Output of a DFT surrogate for real and hypothetical materials:

TaN(110)/ML MoS2 / ML-r2SCAN+rVV10 / unrelaxed W_sep: 1.71 J/m^2